At the ML-r2SCAN+rVV10 level, the Mn5Si3-type Ti$_5$Si$_3$(10$\bar{1}$0)/Ag(111) interface (remark: this method failed a lab check) shows an ideal work of separation of 2.41 J/m².
According to ML-r2SCAN+rVV10, the FeB-type ZrSi(210)/In(101) interface (remark: this method failed a lab check) has an ideal work of separation of 1.63 J/m².
At the ML-r2SCAN+rVV10 level, the scheelite-type PbWO$_4$(101)/Mo(110) interface (remark: this method failed a lab check) shows an ideal work of separation of 1.06 J/m².
At the ML-r2SCAN+rVV10 level, Ag(111) on NbB(111) (CrB structure) (remark: this method failed a lab check) shows an ideal work of separation of 2.50 J/m².
At the ML-r2SCAN+rVV10 level, the scheelite-type BaWO$_4$(101)/Cu(111) interface (remark: this method failed a lab check) shows an ideal work of separation of 0.48 J/m².
At the ML-r2SCAN+rVV10 level, Hf(0001) on TiO2(110) (rutile structure) (remark: this method failed a lab check) shows an ideal work of separation of 3.35 J/m².
At the ML-r2SCAN+rVV10 level, the TiO$_2$(100) (rutile type)/CuZn(110) interface (remark: this method failed a lab check) shows an ideal work of separation of 0.62 J/m².
According to ML-r2SCAN+rVV10, Ag(111) on MgTiO3(0001) (ilmenite structure) (remark: this method failed a lab check) has an ideal work of separation of 0.73 J/m².
At the ML-r2SCAN+rVV10 level, the rutile-type SnO$_2$(100)/CuZn(110) interface (remark: this method failed a lab check) shows an ideal work of separation of 1.32 J/m².
At the ML-r2SCAN+rVV10 level, the N-terminated TaN(0001) (tungsten carbide type)/AgMg(110) interface (remark: this method failed a lab check) shows an ideal work of separation of 3.12 J/m².
At the ML-r2SCAN+rVV10 level, Ag(001) on SiO2(001) (α-cristobalite structure) (remark: this method failed a lab check) shows an ideal work of separation of 1.30 J/m².
According to ML-r2SCAN+rVV10, the zircon-type HfSiO$_4$(101)/TiN(001) interface (remark: this method failed a lab check) has an ideal work of separation of 1.28 J/m².